Properties predicted by machine learning (not first-principles results)

ML-r²SCAN+rVV10 run on amorphous Hf11Si7Te58Se24 (remark: a learned potential made the glass) finished: ΔE_form = -0.2 eV per atom
ML-r²SCAN+rVV10 run on amorphous Ti₀.₈₇Ta₀.₁₃O₂.₀₆ (remark: a learned potential made the glass) finished: ΔE_form = -3.3 eV per atom